Sr3Ga3Ni4Sb2Ir in I4mm was studied in ML-r2SCAN meta-GGA, where its formation enthalpy equals -0.55 eV/atom. BiCrS2 in R-3m was studied in ML-r2SCAN meta-GGA, where its formation enthalpy equals -0.75 eV/atom. CuAuCrO5 in Pna21 was studied in ML-r2SCAN meta-GGA, where its formation enthalpy equals -1.03 eV/atom. Zn3Ga3Ge2Rh3O16 in Imma was studied in ML-r2SCAN meta-GGA, where its formation enthalpy equals -1.65 eV/atom. CaMn3Os2 in P6/mmm was studied in ML-r2SCAN meta-GGA, where its formation enthalpy equals 0.02 eV/atom. CaLa2CdTe2O9 in P21/c was studied in ML-HSE06 hybrid DFT, where its formation enthalpy equals -2.21 eV/atom. Within ML-r2SCAN+rVV10, BaAs2Se4 in P1 is found to have a formation enthalpy of -0.77 eV/atom. Within ML-r2SCAN meta-GGA, NdRhZn in Pnma is found to have a formation enthalpy of -0.70 eV/atom. Nb2Rh3Cr3 in Pmmm was studied in ML-r2SCAN meta-GGA, where its formation enthalpy equals -0.22 eV/atom. Within ML-r2SCAN meta-GGA, La3AlCu4Ag in R-3c is found to have a formation enthalpy of -0.21 eV/atom. Within ML-r2SCAN+rVV10, Tl2NpBr6 in P21/c is found to have a formation enthalpy of -1.38 eV/atom. Rb2HfSeS2 in Cmcm was studied in ML-r2SCAN+rVV10, where its formation enthalpy equals -1.70 eV/atom.